A fitted model's guesses for possibly hypothetical materials (not calculations)

Mg3Zn7F20 (space group Fddd) was studied in ML-r²SCAN, where its κL (avg., isotopically pure, 300 K, r2SCAN-BTE) equals 3 W/m-K.

triclinic TlPbCuAs2S5 (space group P-1) was studied in ML-r2SCAN+rVV10, where its κL (avg., isotopically pure, 300 K, r2SCAN-BTE) equals 0.5 W/m-K.

tetragonal K2MnSnTe4 (space group I-42m) was studied in ML-r2SCAN+rVV10, where its κL (avg., isotopically pure, 300 K, r2SCAN-BTE) equals 0.9 W/m-K.

Mg3Co2RhClO7 (space group P-1) (at 300 K) was studied in ML-r2SCAN+U, where its kL (no isotope scattering) equals 11 W/m-K.

Within ML-r2SCAN+rVV10, trigonal CdZrBr6 (space group P-31c) (at T = 300 K) is found to have a kL (no isotope scattering) of 0.7 W/m-K.

Within ML-r2SCAN+rVV10, monoclinic ordered BaZnS1.5Se0.5 (space group C2) is found to have a κL (avg., isotopically pure, 300 K, r2SCAN-BTE) of 1.0 W/m-K.

tetragonal Ge2CO2 (space group I-4m2) (temperature: 300) was studied in ML-r2SCAN+rVV10, where its κL (avg., isotopically pure, 300 K, r2SCAN-BTE) equals 50 W/m-K.

Within ML-r2SCAN+U, trigonal Er3MnGa5O14 (space group P321) (at T = 300 K) is found to have a kL (no isotope scattering) of 1.9 W/m-K.

orthorhombic Ca3SnI2 (space group Fddd) was studied in ML-r2SCAN+rVV10, where its κL (avg., isotopically pure, 300 K, r2SCAN-BTE) equals 0.9 W/m-K.

orthorhombic CuMgBaMo3O12 (space group Pna21) (temperature: 300) was studied in ML-r²SCAN, where its κL (avg., isotopically pure, 300 K, r2SCAN-BTE) equals 0.9 W/m-K.

Within ML-r2SCAN+rVV10, monoclinic Ba4Sc2Si2O11 (space group C2) is found to have a κL (avg., isotopically pure, 300 K, r2SCAN-BTE) of 2.5 W/m-K.

Within ML-r2SCAN+rVV10, tetragonal LuAgGeTe2Se3 (space group P-421m) (at T = 300 K) is found to have a kL (no isotope scattering) of 0.6 W/m-K.

orthorhombic Cs2LaF5 (space group Pnma) (at T = 300 K) was studied in ML-r²SCAN, where its kL (no isotope scattering) equals 0.8 W/m-K.

monoclinic ordered Mg0.75Zn0.25SiN2 (space group P21) was studied in ML-r2SCAN+rVV10, where its κL (avg., isotopically pure, 300 K, r2SCAN-BTE) equals 41 W/m-K.

Sr6ZnNiO8 (space group R-3) (at 300 K) was studied in ML-r2SCAN+U, where its kL (no isotope scattering) equals 2.1 W/m-K.

Within ML-r2SCAN+U, monoclinic NaNiO2 (sodium nickelate) (space group C2/m) (at T = 300 K) is found to have a kL (no isotope scattering) of 19 W/m-K.

monoclinic ordered Rb0.5Li0.5FeBr4 (space group C2/m) (at T = 300 K) was studied in ML-r2SCAN+U+rVV10, where its kL (no isotope scattering) equals 0.4 W/m-K.

Within ML-r²SCAN, trigonal Ba3Ge6O12N2 (space group P-3) is found to have a κL (avg., isotopically pure, 300 K, r2SCAN-BTE) of 1.7 W/m-K.

BaAu2SiS4 (space group I222) (at 300 K) was studied in ML-r2SCAN+rVV10, where its kL (no isotope scattering) equals 1.5 W/m-K.

rhombohedral MnPd3O8 (space group R-3m) (at T = 300 K) was studied in ML-r²SCAN, where its kL (no isotope scattering) equals 72 W/m-K.

SrSn2O3 (space group Cmcm) (at 300 K) was studied in ML-r²SCAN, where its kL (no isotope scattering) equals 3 W/m-K.

Within ML-r2SCAN+rVV10, triclinic MgSb2F12 (magnesium hexafluoroantimonate) (space group P-1) (at T = 300 K) is found to have a kL (no isotope scattering) of 2.0 W/m-K.

Within ML-r²SCAN, monoclinic RbV3O8 (space group P21/c) (temperature: 300) is found to have a κL (avg., isotopically pure, 300 K, r2SCAN-BTE) of 1.3 W/m-K.

Within ML-r²SCAN, tetragonal CdSnN2 (cadmium tin nitride) (space group I-42d) is found to have a κL (avg., isotopically pure, 300 K, r2SCAN-BTE) of 30 W/m-K.

monoclinic K5LiBe3H12 (space group Cc) (temperature: 300) was studied in ML-r²SCAN, where its κL (avg., isotopically pure, 300 K, r2SCAN-BTE) equals 1.2 W/m-K.

Within ML-r²SCAN, triclinic FrSb(PO4)2 (space group P1) (at T = 300 K) is found to have a kL (no isotope scattering) of 1.6 W/m-K.

monoclinic K2Cr2SnS6 (space group C2/m) (temperature: 300) was studied in ML-r²SCAN, where its κL (avg., isotopically pure, 300 K, r2SCAN-BTE) equals 4 W/m-K.

rhombohedral AcMn2Cr3S8 (space group R-3m) (at T = 300 K) was studied in ML-r²SCAN, where its kL (no isotope scattering) equals 6 W/m-K.

CaZnOSe (space group Cmc21) was studied in ML-r²SCAN, where its κL (avg., isotopically pure, 300 K, r2SCAN-BTE) equals 5 W/m-K.

Within ML-r²SCAN, rhombohedral CaSn2Ru(SO4)6 (space group R3) (at T = 300 K) is found to have a kL (no isotope scattering) of 0.9 W/m-K.

Within ML-r²SCAN, trigonal BaTiCrO6 (space group P312) (at T = 300 K) is found to have a kL (no isotope scattering) of 2.1 W/m-K.

monoclinic KMo(PO4)2 (space group C2/m) was studied in ML-r²SCAN, where its κL (avg., isotopically pure, 300 K, r2SCAN-BTE) equals 1.8 W/m-K.